At the ML-r²SCAN level, Pd on top of CdSe(0001) shows a specific interfacial energy of 0.43 J m-2. According to ML-r²SCAN, MoSi2 on InGaP2(001) has a specific interfacial energy of 1.72 J m-2. At the ML-r²SCAN level, NbN on top of CdTe(001) shows a specific interfacial energy of 0.30 J m-2. At the ML-r²SCAN level, Ti2Cu3 on top of β-Ga2O3(100) shows a specific interfacial energy of -2.56 J m-2. According to ML-r²SCAN, Mo2N on top of Si(001) has a specific interfacial energy of 1.05 J m-2. According to ML-r²SCAN, Re on top of GaN(0001) has a specific interfacial energy of 2.25 J m-2. At the ML-r²SCAN level, Ni4B3 on BAs(001) shows a specific interfacial energy of 1.37 J m-2. At the ML-r²SCAN level, HfNi2Ga on top of α-Ga2O3(11-20) shows a specific interfacial energy of -1.57 J m-2. According to ML-r²SCAN, Ta2Co on top of Si(001), with segregated Mg has a specific interfacial energy of 0.38 J m-2. According to ML-r²SCAN, TaC on 6H-SiC(0001) has a specific interfacial energy of 1.81 J m-2. According to ML-r²SCAN, V2AlC on top of Ge(001) has a specific interfacial energy of 0.84 J m-2. At the ML-r²SCAN level, Nb6C5 on CdS(0001) shows a specific interfacial energy of 0.19 J m-2.